Learned estimates of DFT results for known or invented materials:

[ML-r2SCAN] NH4GaSiO4 (space group Pna21, no. 33), 300 K: lattice thermal conductivity without isotope scattering = 2.79 W/m·K
[ML-r2SCAN+rVV10] CaSnTe2 (space group P21/c, no. 14), temperature: 300: average LTC at 300 K excluding isotope scattering, from r2SCAN Boltzmann transport calculations = 1.33 W/m·K
[ML-r2SCAN+rVV10] ZnBe2Te3 (space group Cmc21, no. 36), temperature: 300: average LTC at 300 K excluding isotope scattering, from r2SCAN Boltzmann transport calculations = 21.2 W/m·K
[ML-r2SCAN+rVV10] K3NaMg2Ge2O8 (space group Pca21, no. 29), temperature: 300: average LTC at 300 K excluding isotope scattering, from r2SCAN Boltzmann transport calculations = 1.11 W/m·K